All values below are estimates from a machine-learned model of what the named method would give, not calculations or measurements. Some random noise has been added.

For Zn at an interstitial site where VGe2 meets SiGe(110) (remark: an idealized interface), estimated r2SCAN gives the dopant segregation energy as -1.9 eV.
For reference, the estimated r2SCAN segregation energy per atom (most stable interface position minus a position inside the semiconductor) for an interstitial S atom located at the SiGe(110)/Mg boundary (remark: an idealized interface) is -4.4 eV.
The segregation energy per dopant atom for one H atom in an interstitial position at the interface of Re on SiGe(110) (remark: an idealized interface), according to estimated r2SCAN, is -1.17 eV.
The estimated r2SCAN prediction for the relaxed work of separation (impurity left on the energetically preferred surface) of the Ru(0001)-on-C-terminated ζ-Fe2N-structured W2C(110) interface carrying 7.5 Ti atoms per square nanometre (remark: not checked against measurements) is 3.84 J m-2.
The short answer is that the estimated r2SCAN interface segregation energy for Ge occupying one Si site at the Si(110) face beneath a layer of V3Sn (relaxed from COD 1540204) (remark: an idealized interface) is about -0.32 eV.
Here the separation energy per unit area (after relaxation, impurity kept on the side that minimizes the energy) for a layer of Mg(0001) on a substrate of rhombohedral oxyfluoride-structured YOF(0001) with S impurities at 5.8e14 cm⁻² sandwiched between them (remark: this method failed a lab check: a work of adhesion's change between two substrates) is given by estimated r2SCAN+rVV10 as 0.5 J m-2.
